* SnTeO4 (space group P-1): ML-DFT-HSE06 high-frequency dielectric constant ε$_{∞}$ 4.42
* Ra5La5Ni4Ge6Sb4Pt6 (space group P1): ML-DFT-r2SCAN predicted band-gap energy 0.00 eV
* SrPd$_{2}$Sn$_{3}$ (space group C2/m, no. 12): ML-DFT-r2SCAN B$_{0}$ 73 GPa
* R-3c RhF3(01-12) on P21/c ZrO2(110), fit 2: ML-r2SCAN+rVV10 (remark: this method failed a lab check) ideal work of separation (W$_{sep}$) 1.71 J/m2